In place of calculations or measurements, all entries below give a machine-learned model's estimate of what the named method would yield. Some random noise has been added.

The entry for Cu(111) on Al2O3(11-20) (corundum structure) with 9.4 atoms/nm² of S between them (remark: not checked against measurements) records the ML-estimated r2SCAN work of separation (relaxed, with the impurity staying on whichever surface gives the lower energy) as 0.0 J/m².
Next is a complex of C occupying one Si site and the Sr-on-Si substitution at nearest-neighbour separation in ZrSiO4 (I41/amd), where ML-estimated HSE06 puts the pair binding energy (neutral charge states, negative if unbound) at 0.6 eV.
In ML-estimated HSE06, the pair dissociation energy (energy needed to split the neutral pair into isolated neutral defects) associated with the 1NN complex of interstitial Ta with a vacant S site in WS2 (P63/mmc) is 2.0 eV.
For the relaxed separation work for wurtzite-type ZnO(10-10) covered first with 8.0 atoms of H per square nanometre and then with Os(0001) (remark: not checked against measurements), the ML-estimated r2SCAN value is about 0.89 J/m2.
The predicted binding energy for the O_N substitutional defect in the first coordination shell of the Mo interstitial in cubic BN (remark: all defects neutral), using ML-estimated HSE06, is 2.1 eV.
We consider the Ta/SiGe(001) interface with the Se-on-Si substitution (remark: an idealized interface), for which the ML-estimated r2SCAN segregation energy (dopant energy at the best interface site minus that inside the semiconductor) is -2.1 eV.
When the Pd interstitial where IrO2 (rutile type) meets Si(110) (remark: an idealized interface) is treated with ML-estimated r2SCAN, the segregation energy (best interface site versus semiconductor bulk, negative values favour pile-up) is -0.77 eV.
Estimated impurity-modified work of separation for the interface between Pt3Sn(111) and litharge-type PbO(001) containing S at 11.4 atoms per nm² (remark: this method failed a lab check: a work of adhesion's change between two substrates) (ML-estimated r2SCAN+rVV10): 0.5 J/m2.
The value we adopt for the ML-estimated HSE06 pair binding energy of the nearest-neighbour configuration of Pt at an interstitial site and N substituting for Te in ZnTe (F-43m) (remark: all defects neutral) is about 1.9 eV.
